| Crystal | Symmetry | Method | Mean lattice thermal conductivity with one isotope of each element at 300 K by the Boltzmann equation in r2SCAN [W/(m K)] |
|---|---|---|---|
| Cs$_2$OHCl | P2$_1$/m | ML-r2SCAN meta-GGA | 0.8 |